Task: estimate the ML-r²SCAN+rVV10 shifted to the HSE06 gap result for K$_4$CsBr$_5$ (potassium cesium bromide) (I4/m, tetragonal).
Answer: index of refraction at 589 nm 1.64

Task: estimate the ML-r²SCAN shifted to the HSE06 gap result for RbPaWO$_6$ (rubidium protactinium tungsten oxide) (Imma, orthorhombic).
Answer: index of refraction at 589 nm 2.11

Q: What does ML-r²SCAN shifted to the HSE06 gap give for PrHf$_3$F$_{15}$ (praseodymium hafnium fluoride) (R3m, rhombohedral)?
A: The index of refraction at 589 nm is 1.51.

Q: What does ML-r²SCAN+rVV10 shifted to the HSE06 gap give for CuAlBr$_2$Cl$_2$ (C2, monoclinic)?
A: The index of refraction at 589 nm is 1.81.

Task: estimate the ML-r²SCAN+rVV10 shifted to the HSE06 gap result for K$_3$LaSb$_2$Te$_8$ (P2$_1$/c, monoclinic).
Answer: index of refraction at 589 nm 3.45

Task: estimate the ML-r²SCAN+rVV10 shifted to the HSE06 gap result for Mn3Fe5Cu2Te10 (P-4m2).
Answer: index of refraction at 589 nm 3.73

Q: What does ML-r²SCAN shifted to the HSE06 gap with spin–orbit coupling give for BaCa$_3$Y$_2$Sb$_2$O$_{12}$ (P$\bar{3}$, trigonal)?
A: The index of refraction at 589 nm is 1.93.

Task: estimate the ML-r²SCAN shifted to the HSE06 gap with spin–orbit coupling result for Ba3SiTcO8 (C2/m).
Answer: index of refraction at 589 nm 2.14

Task: estimate the ML-r²SCAN+rVV10 shifted to the HSE06 gap result for rhombohedral KRb6BaNaSbBr14 (#166).
Answer: index of refraction at 589 nm 1.80

Q: What does ML-r²SCAN shifted to the HSE06 gap give for KTlTiF$_6$ (potassium thallium titanium fluoride) (P312, trigonal)?
A: The index of refraction at 589 nm is 1.58.

Q: What does ML-r²SCAN shifted to the HSE06 gap give for RbSc$_5$S$_8$ (rubidium scandium sulfide) (C2/m, monoclinic)?
A: The index of refraction at 589 nm is 2.65.

Task: estimate the ML-r²SCAN shifted to the HSE06 gap result for Ge2N3H (Cmc21).
Answer: index of refraction at 589 nm 2.02

Task: estimate the ML-r²SCAN shifted to the HSE06 gap result for DyAsO4 (I41/a).
Answer: index of refraction at 589 nm 1.89

Task: estimate the ML-r²SCAN shifted to the HSE06 gap result for CsAgAs4Br2O16 (C2/m).
Answer: index of refraction at 589 nm 2.02

Q: What does ML-r²SCAN shifted to the HSE06 gap with spin–orbit coupling give for MgUSn$_2$S$_6$ (magnesium uranium tin sulfide) (R3, rhombohedral)?
A: The index of refraction at 589 nm is 3.22.

Q: What does ML-r²SCAN+rVV10 shifted to the HSE06 gap give for NaSrBiO3 (P21/c)?
A: The index of refraction at 589 nm is 2.06.

Q: What does ML-r²SCAN+U shifted to the HSE06 gap give for Fe$_2$Se$_2$Cl$_7$F$_7$ (I$\bar{4}$3m, cubic)?
A: The index of refraction at 589 nm is 1.92.

Task: estimate the ML-r²SCAN+rVV10 shifted to the HSE06 gap result for Rb$_2$NiSeS (R$\bar{3}$, rhombohedral).
Answer: index of refraction at 589 nm 2.31

Q: What does ML-r²SCAN shifted to the HSE06 gap give for Na$_4$In$_3$GaO$_8$ (sodium indium gallium oxide) (R$\bar{3}$m, rhombohedral)?
A: The index of refraction at 589 nm is 1.88.

Q: What does ML-r²SCAN+rVV10 shifted to the HSE06 gap give for triclinic C3H5CdNO2Cr (#1)?
A: The index of refraction at 589 nm is 1.98.

Q: What does ML-r²SCAN shifted to the HSE06 gap give for Ge2MoN4 (P63/mmc)?
A: The index of refraction at 589 nm is 2.88.

Task: estimate the ML-r²SCAN+rVV10 shifted to the HSE06 gap result for C14H8FCrHgNO3 (P21).
Answer: index of refraction at 589 nm 1.97

Q: What does ML-r²SCAN+rVV10 shifted to the HSE06 gap give for Rb$_4$PoSe (P4/mmm, tetragonal)?
A: The index of refraction at 589 nm is 2.04.

Task: estimate the ML-r²SCAN+U shifted to the HSE06 gap result for AgK$_2$CeBr$_6$ (silver potassium cerium bromide) (C2, monoclinic).
Answer: index of refraction at 589 nm 1.70

Task: estimate the ML-r²SCAN+rVV10 shifted to the HSE06 gap result for monoclinic Cs3RbK2Br6 (#12).
Answer: index of refraction at 589 nm 1.64

Task: estimate the ML-r²SCAN+rVV10 shifted to the HSE06 gap result for Cs$_7$Br$_9$ (cesium bromide) (Pa$\bar{3}$, cubic).
Answer: index of refraction at 589 nm 1.70

Q: What does ML-r²SCAN+rVV10 shifted to the HSE06 gap give for C$_8$H$_{14}$FN$_3$O$_4$S (P2$_1$, monoclinic)?
A: The index of refraction at 589 nm is 1.73.

Q: What does ML-r²SCAN+rVV10 shifted to the HSE06 gap give for Rb$_4$Br$_3$Cl (Pm$\bar{3}$m, cubic)?
A: The index of refraction at 589 nm is 1.61.

Q: What does ML-r²SCAN+rVV10 shifted to the HSE06 gap give for Na3Y2InS6 (C2/m)?
A: The index of refraction at 589 nm is 2.40.

Task: estimate the ML-r²SCAN shifted to the HSE06 gap result for KCeAgTe3 (P21).
Answer: index of refraction at 589 nm 2.96

Task: estimate the ML-r²SCAN+rVV10 shifted to the HSE06 gap result for C9Na8N2O2P (P21).
Answer: index of refraction at 589 nm 2.02

Task: estimate the ML-r²SCAN+rVV10 shifted to the HSE06 gap result for C$_{14}$H$_{18}$MgMo$_4$Al$_{10}$O$_{13}$ (P$\bar{1}$, triclinic).
Answer: index of refraction at 589 nm 2.07